# ML estimates for possibly hypothetical materials (not first-principles results)

We ran an ML model of the study of adsorption in HSE06 (starting from r2SCAN's structures) on the (0001) surface of Ba8Cs7O24 (P3m1, #156) and found that its adsorption energy E_ads of H at the HSE06 level is -1.93 eV.
We ran ML-RPBE on the (041) surface of ErOsB4 (Pbam) and found that its energy of adsorption of OOH (GGA-RPBE) is 2.10 eV.